formula & symmetry & case & functional & remark & result \\
\hline
ZnB4O4 & P-3m1 & (01-11) surface & ML-DFT (r2SCAN) & - & workfunction 4.59 eV \\
a-Sn$_{0.42}$Te$_{0.41}$Si$_{0.17}$O$_{2}$ & - & - & ML-DFT (r2SCAN) & a learned potential made the glass & DC dielectric constant 13.4 \\
CaBi$_{2}$SiO$_{6}$ & #15 & - & ML-hybrid DFT (HSE06) & - & predicted band gap E$_{g}$ 4.04 eV \\
largely disordered Tl$_{3}$Ta–a-HfSiO$_{4}$ interface & - & - & ML-DFT (r2SCAN) & a learned potential made the glass & W$_{sep}$ (unrelaxed) 0.53 J m-2 \\
tin niobium oxide (Sn$_{2}$Nb$_{5}$O$_{12}$) & #2 & - & ML-DFT (r2SCAN) & - & enthalpy of formation -2.48 eV/atom \\
a-As–S (25 at.% As and 75 at.% S) & - & - & ML-r²SCAN+D3 & a learned potential made the glass & energy of formation 0.00 eV/atom \\
PbGeO$_{3}$/Ba$_{0.5}$Sr$_{0.5}$TiO$_{3}$ heterojunction (substrate: SrTiO$_{3}$(001)) & - & - & an ML model of a dielectric-dependent hybrid with spin–orbit coupling & this method failed a lab check & hole barrier from PbGeO$_{3}$ into Ba$_{0.5}$Sr$_{0.5}$TiO$_{3}$ 0.49 eV \\
a-Hf$_{2}$As$_{2}$O$_{9}$ in contact with monolayer MoS$_{2}$ & - & - & ML-r²SCAN with hybrid band edges & a learned potential made the glass; this method failed a lab check & electron tunneling barrier 1.58 eV \\
Ir4BeAl3 & P4/mmm & - & ML-DFT (r2SCAN) & - & intraband plasma frequency 5.55 eV \\
InAs/In$_{0.6875}$Al$_{0.3125}$As$_{0.6875}$P$_{0.3125}$ heterojunction (substrate: InP(110)) & - & - & ML-HSE06 with spin–orbit coupling & this method failed a lab check & electron barrier from InAs into In$_{0.6875}$Al$_{0.3125}$As$_{0.6875}$P$_{0.3125}$ 0.49 eV \\
strontium bismuth vanadium oxide (SrBi$_{6}$V$_{4}$O$_{20}$) & #2 & - & ML-hybrid DFT (HSE06) & - & shear modulus 31.8 GPa \\
La$_{6}$Bi$_{9}$C$_{6}$Se$_{5}$O$_{9}$ & #36 & - & ML-DFT (r2SCAN) & - & intraband plasma frequency 1.98 eV \\
Tb2Fe2NiSn5 & Ibam & (101) surface & ML-DFT (r2SCAN) & - & workfunction 4.18 eV \\
a-Ca$_{0.6}$Ta$_{0.4}$O$_{1.6}$ in contact with Ge & - & - & ML-r²SCAN with hybrid band edges & a learned potential made the glass; this method failed a lab check & electron tunneling barrier 2.61 eV \\
VMgI & P42/mmc & (110) surface & ML-r²SCAN+rVV10 & - & workfunction 3.65 eV \\
Ta$_{2}$MoRh intermetallic & #225 & (311)-oriented surface & ML-DFT (r2SCAN) & - & workfunction 3.97 eV \\
BaSr3O4 & Cmmm & Tb on Sr's site & ML-hybrid DFT (HSE06) & further charges may be stable; 4f levels left out & transition level ε(+/0) measured from the VBM 4.20 eV \\
mercury iron aluminum fluoride (HgFeAlF$_{7}$) & #2 & - & ML-hybrid DFT (HSE06) & - & predicted band gap E$_{g}$ 1.90 eV \\
ZnSe & F-43m & Se migration by the vacancy mechanism, charge: -2, path: the easiest & ML-r²SCAN on a learned potential's paths & - & migration barrier E$_{m}$ 1.63 eV \\
indium gallium germanide (In$_{12}$GaGe$_{3}$) & #123 & - & ML-DFT (r2SCAN) & - & intraband plasma frequency 8.09 eV \\
NbSbS$_{3}$ homobilayer & - & - & ML-r²SCAN+rVV10 & this method failed a lab check & work of adhesion 0.336 J m-2 \\
RhTe$_{2}$/GaN (10-10) & - & - & ML-r²SCAN with HSE06 band edges & this method failed a lab check & n-type Schottky barrier height 1.44 eV \\
molybdenum osmium iridium boride (MoOsIrB) & #164 & - & ML-DFT (r2SCAN) & - & shear modulus 158 GPa \\
a-Pb$_{0.67}$Ti$_{0.33}$O$_{1.33}$ & - & - & ML-r²SCAN+rVV10 & a learned potential made the glass & Young's modulus 40.3 GPa \\